Estimated by a model fitted to DFT

α-GaN, As at a N site paired with interstitial F
functional: ML-predicted HSE06
binding energy with pair and constituents neutral: 0.71 eV

o-HfO2 in Pca21, complex of Ti substituting for Hf and a H atom at an interstitial site
functional: estimated HSE06
remark: shallow levels aren't counted
transition level above valence band (+2/+1): 0.44 eV